Estimated by a model fitted to DFT

Compound	Symmetry	Case	Theory	Result
anatase TiO2	I41/amd, No. 141	defect pair of an Y dopant on a Ti site and a B dopant on a Ti site	ML-HSE06	binding energy (positive if they attract) (B_Ti(-1) + Y_Ti(-1) → B_Ti–Y_Ti(-2)) 0.29 eV
m-HfO2	-	defect pair of a Cu interstitial and a W dopant on a Hf site	ML-HSE06	binding energy (positive if they attract) (W_Hf(+1) + Cu_i(+1) → W_Hf–Cu_i(+2)) 0.16 eV
alpha-Al2O3	R-3c	Sn on Al's site next to interstitial Cu	estimated HSE06	binding energy (positive if they attract) (Sn_Al(+1) + Cu_i(+2) → Sn_Al–Cu_i(+3)) -0.9 eV
Si2N2O	Cmc21, No. 36	defect pair of a K interstitial and an O-on-N antisite	estimated HSE06	binding energy (positive if they attract) (O_N(-1) + K_i(-1) → O_N–K_i(-2)) 2.13 eV
2H-MoS2	P63/mmc	Mg on Mo's site next to Na on Mo's site	ML-predicted HSE06	binding energy (positive if they attract) (Mg_Mo(-1) + Na_Mo(-1) → Mg_Mo–Na_Mo(-2)) 1.17 eV
zircon-type ZrSiO4	-	defect pair of a Sc dopant on a Si site and a Hf dopant on a Zr site	ML-predicted HSE06	binding energy (positive if they attract) (Fermi level at the valence band's top) 0.12 eV
diamond-cubic Ge	-	defect pair of a C interstitial and a substitutional Sn dopant	ML-HSE06	binding energy (positive if they attract) (Sn_Ge(0) + C_i(0) → Sn_Ge–C_i(0)) 0.22 eV
wurtzite GaN	P63mc, No. 186	defect pair of a Cu interstitial and a S dopant on a N site	estimated HSE06	binding energy (positive if they attract) (S_N(+1) + Cu_i(-1) → S_N–Cu_i(0)) 0.81 eV
α-quartz SiO2	P3221, No. 154	defect pair of a K interstitial and a Li dopant on a Si site	ML-predicted HSE06	binding energy (positive if they attract) (Li_Si(-1) + K_i(+1) → Li_Si–K_i(0)) 2.78 eV
zinc-blende CdTe	F-43m	Be on Cd's site next to a vacancy of Te	ML-HSE06	binding energy (positive if they attract) (Be_Cd(0) + v_Te(0) → Be_Cd–v_Te(0)) 0 eV
zincblende Si0.5Ge0.5	-	defect pair of a Zn dopant on a Si site and a W dopant on a Ge site, long-range-ordered alloy	estimated HSE06	binding energy (positive if they attract) (between neutral defects) 2.67 eV
2H-WS2	-	defect pair of a Te dopant on a S site and a Mg dopant on a W site	ML-predicted HSE06	binding energy (positive if they attract) (Fermi level at mid-gap) 0.34 eV
rutile GeO2	P42/mnm, No. 136	defect pair of a Li interstitial and an As dopant on an O site	ML-HSE06	binding energy (positive if they attract) (between neutral defects) 2.11 eV
4H-SiC	-	defect pair of a F dopant on a C site and a B dopant on a C site	ML-estimated HSE06	binding energy (positive if they attract) (Fermi level at the conduction band's bottom) 0.6 eV
HfZrO4	Pc	Na on Zr's site next to Ti on Zr's site, an ordered alloy	ML-HSE06	binding energy (positive if they attract) (Na_Zr(0) + Ti_Zr(0) → Na_Zr–Ti_Zr(0)) 0.47 eV
2H-WSe2	P63/mmc, No. 194	defect pair of a Si dopant on a W site and a Se-on-W antisite	estimated HSE06	binding energy (positive if they attract) (Se_W(0) + Si_W(-2) → Se_W–Si_W(-2)) 0.14 eV
rhombohedral AlLaO3	R-3c, No. 167	defect pair of a Ni interstitial and a Ti dopant on a La site	ML-estimated HSE06	binding energy (positive if they attract) (between neutral defects) 1.05 eV
monoclinic ZrO2	-	defect pair of a missing Zr atom and an As dopant on a Zr site	ML-estimated HSE06	binding energy (positive if they attract) (As_Zr(-1) + v_Zr(-4) → As_Zr–v_Zr(-5)) -0.03 eV
bixbyite In2O3	Ia-3, No. 206	defect pair of a Cu interstitial and a Ti dopant on an In site	estimated HSE06	binding energy (positive if they attract) (between neutral defects) -0.08 eV
cubic ZnSe	-	defect pair of a Si dopant on a Zn site and a Mo dopant on a Zn site	ML-HSE06	binding energy (positive if they attract) (between neutral defects) 0.52 eV
β-Ga2O3	C2/m, No. 12	defect pair of a Be interstitial and a Li dopant on a Ga site	surrogate HSE06	binding energy (positive if they attract) (Fermi level at the host's own trapped hole's level) 0.33 eV
wurtzite ZnO	-	defect pair of a C interstitial and a Ga dopant on a Zn site	surrogate HSE06	binding energy (positive if they attract) (between neutral defects) 0.06 eV
zincblende GaAs	-	defect pair of a Li interstitial and a Ba dopant on a Ga site	ML-predicted HSE06	binding energy (positive if they attract) (between neutral defects) 1.57 eV
rocksalt MgO	-	defect pair of a vanadium interstitial and a missing O atom	ML-estimated HSE06	binding energy (positive if they attract) (v_O(0) + vanadium_i(+2) → v_O–vanadium_i(+2)) 1.25 eV